Surrogate-model predictions

monoclinic HfO2 [P21/c], In_Hf-P_O pair by estimated HSE06 (remark: shallow levels aren't counted) → ε(+4/+2) − E_V 2.17 eV